ML-r2SCAN+rVV10 gives glassy Ta₁₃.₃Al₉.₈Nb₆.₆Si₁.₉O₆₈.₄ (remark: a learned potential made the glass) a mass density ρ_m of 5.46 g/cm3.
ML-r2SCAN predicts that crystalline Ti3ZrC4 on amorphous ZrO2 (remark: a learned potential made the glass) has a work of separation W_sep without relaxation of 2.10 J/m2.
ML-r2SCAN+rVV10 with HSE06 band edges predicts that SnSe₂ monolayer in contact with Ir(110) (remark: this method failed a lab check) has an n-type SBH of 0.27 eV.
ML-r2SCAN predicts that ZrScS₂(011̄8) (#166) has a vacuum work function of 2.96 eV.
an ML model of the study of a defect (r2SCAN, against HSE06's band edges, with one trapped carrier's self-interaction removed) predicts that an Er dopant on an Y site in yttrium oxyfluoride (YOF) (#129) (remark: further charges may be stable) has a formation energy of the defect with the Fermi level at mid-gap, under growth conditions that favour it of 0.20 eV.
ML-r2SCAN+rVV10 with HSE06 band edges predicts that monolayer PtS2 on Pd(111) (remark: this method failed a lab check) has an n-type SBH of 1.26 eV.
ML-r2SCAN gives KS2AtO8 (C2/m) an average electron effective mass of 1.93 mₑ.
ML-r2SCAN+rVV10 with HSE06 band edges gives PrCd(100) (Pm3̄m) on Cu₂ZnGeS₄(001) (I4̄2m) (remark: this method failed a lab check; 4f levels left out) an n-type SBH of 0.89 eV.
ML-r2SCAN+rVV10 gives amorphous Si56Ba31W9Sn4 oxide (remark: a learned potential made the glass) a Young's modulus of elasticity of 51.6 GPa.
ML-r2SCAN with HSE06's shift predicts that glassy InGeSe (atomic ratio In:Ge:Se = 9:15:76) (remark: a learned potential made the glass; this method failed a lab check) has an estimated optical band gap E_g from the Tauc plot of 1.56 eV.
an ML model of the study of a defect (r2SCAN+rVV10, against HSE06's band edges) gives Ga on Bi's site in BiSb7Te12 (C2/m) (remark: further charges may be stable) a formation energy of the defect with the Fermi level at mid-gap, under growth conditions that favour it of 0.13 eV.
ML-r2SCAN+rVV10 gives Cu₃VS₄(110) (P4̄3m) on a BiPO₄(101̄0) (P3₁21) substrate (remark: this method failed a lab check) a work of separation of 0.63 J/m2.
ML-r2SCAN+rVV10 predicts that glassy Si–Zn–Al–O–N (19.3 at.% Si, 12.1 at.% Zn, 8.8 at.% Al, 51.4 at.% O and 8.4 at.% N) (remark: a learned potential made the glass) has a formation energy of -2.42 eV atom⁻¹.
ML-r2SCAN predicts that a-SiO₂/a-HfO₂ (oxide layer: 75% In + 25% U) (remark: a learned potential made the glass; this method failed a lab check; the HfO2 is largely crystalline) has a V_t shift of -0.113 V.
ML-r2SCAN gives an Y₃Zr/a-ZrO₂ stack (remark: a learned potential made the glass; this method failed a lab check) an eWF of 3.59 eV.
ML-r2SCAN gives the (20-1) surface of Tl3Ca2US6 (C2/m) an ionization energy of 4.76 eV.
ML-r2SCAN gives YNi2Pt3 (P6/mmm) (remark: without LO-TO splitting) a highest Γ-point phonon frequency of 289 cm^-1.
ML-r2SCAN+rVV10 gives ScSbSe₃ (#15) an incompressibility of 32.1 GPa.
ML-r2SCAN0 predicts that BaSiAs₂O₈ (#12) has a low-frequency dielectric constant of 9.0.
ML-r2SCAN gives Ti4RuAg (P4/mmm) a heat of formation of -0.29 eV atom⁻¹.
ML-r2SCAN with hybrid band edges gives amorphous Nb0.8Sm0.2O2.3 on InGaAs2 (remark: a learned potential made the glass; this method failed a lab check; 4f levels left out) a conduction band offset of Nb₀.₈Sm₀.₂O₂.₃ with respect to InGaAs₂ of 1.68 eV.
ML-r2SCAN gives a dilute Ti impurity in A15 molybdenum a solution energy relative to the elemental solute of -0.58 eV.
ML-PBEsol gives Ga₁₃Fe₃K₂ (#190) an estimated energy gap of 0.00 eV.
ML-r2SCAN predicts that Sr₄GeAsI(110) (#43) has a surface energy per unit area of 0.54 J/m2.